Output of a DFT surrogate for materials that may not exist (not simulated directly).

- ZnAu [#129]: ML-r2SCAN, quasi-harmonic to first order r²SCAN orientation-averaged coefficient of linear thermal expansion at 300 K 19.7 ×10⁻⁶ K⁻¹
- ScZn3 [#166]: ML-r2SCAN resistivity ρ at 300 K 24.8 μΩ·cm
- ZrCu4Au [#216]: ML-r2SCAN formation energy -0.27 eV/atom
- amorphous SiO2-TeO2 (42 mol% TeO2, balance SiO2): ML-r2SCAN with HSE06's shift (remark: a learned potential made the glass; this method failed a lab check) estimated optical gap E_opt from Tauc extrapolation 3.89 eV
- Ce2VO2 [#194]: ML-r2SCAN G-modulus 62 GPa
- VMn [#129], (001) facet: ML-r2SCAN r²SCAN ΔE_ads(O) -1.96 eV
- Ba11Zn3SiAu3 [#12]: ML-r2SCAN+rVV10 bulk modulus B_0 17.3 GPa
- cubic CdF2(110)/hexagonal CuScO2(11-20) heterointerface: ML-r2SCAN+rVV10 with HSE06 band edges valence band offset ΔE_v (positive if lower in CuScO2) -4.00 eV
- Zr5Ni [Cm]: ML-r2SCAN plasma frequency ω_p 2.54 eV
- CaAl4O7 [Pnma]: ML-HSE06 estimated VBM–CBM gap 5.86 eV
- Tl2ReO5 [#143]: ML-r2SCAN static dielectric constant ε_0 13.6
- O7B3 [#148]: ML-r2SCAN formation energy -1.86 eV/atom
- SrSc12S19 [#194]: ML-r2SCAN effective mass of holes 0.90 m₀
- Y2GeO5 [#14]: ML-HSE06 estimated VBM–CBM gap 5.70 eV
- amorphous ZrO2–WTi interface: ML-r2SCAN (remark: a learned potential made the glass) ideal work of separation with unrelaxed surfaces 4.08 J/m2
- amorphous Si93Y7 oxide: ML-r2SCAN (remark: a learned potential made the glass) estimated gap with tail states 5.12 eV